Calculated results with some random noise added

When beryllium at a silicon site paired with a hydrogen atom at an interstitial site in 4H-SiC is calculated with approximate HSE06, the binding energy (positive if they attract) (Be_Si(-1) + H_i(+1) → Be_Si–H_i(0)) is 1.69 eV.